β-Al1.25In0.25Ga0.5O3/β-Al1.25In0.5Ga0.25O3 interface on a (−201) β-Al0.75In0.25GaO3 substrate by an ML model of a dielectric-dependent hybrid+SOC (remark: this method failed a lab check) -> barrier height for electrons going from the first layer to the second layer -0.12 eV
LaScO3/YLuO3 interface on a (001) LaScO3 substrate by an ML model of a dielectric-dependent hybrid+SOC (remark: this method failed a lab check) -> barrier height for electrons going from the first layer to the second layer 0.49 eV
β-(AlxGa1−x)2O3 (x = 0.125)/β-(InxGa1−x)2O3 (x = 0.25) interface on a (010) β-In0.25Ga1.75O3 substrate by an ML model of a dielectric-dependent hybrid+SOC (remark: this method failed a lab check) -> barrier height for electrons going from the first layer to the second layer -0.63 eV
PbHfO3/SrZrO3 interface on a (001) Ba0.5Sr0.5ZrO3 substrate by an ML model of a dielectric-dependent hybrid+SOC (remark: this method failed a lab check) -> barrier height for electrons going from the first layer to the second layer 1.34 eV
LaScxIn1−xO3 (x = 0.75)/SrTiO3 interface on a (001) KTa0.5Nb0.5O3 substrate by an ML model of a dielectric-dependent hybrid+SOC (remark: this method failed a lab check) -> barrier height for electrons going from the first layer to the second layer -2.83 eV
KNbO3/PbGeO3 on KNbO3(001) by an ML model of a dielectric-dependent hybrid+SOC (remark: this method failed a lab check) -> barrier height for electrons going from the first layer to the second layer -1.30 eV
Ca0.5Pb0.5Zr0.5Hf0.5O3/LaGaxY1−xO3 (x = 0.25) interface on a (001) La0.5Y0.5Al0.25Sc0.75O3 substrate by an ML model of a dielectric-dependent hybrid+SOC (remark: this method failed a lab check) -> barrier height for electrons going from the first layer to the second layer 1.09 eV
β-Al0.75In0.5Ga0.75O3/β-(AlxGa1−x)2O3 (x = 0.75) interface on a (−201) β-Ga2O3 substrate by an ML model of a dielectric-dependent hybrid+SOC (remark: this method failed a lab check) -> barrier height for electrons going from the first layer to the second layer 1.01 eV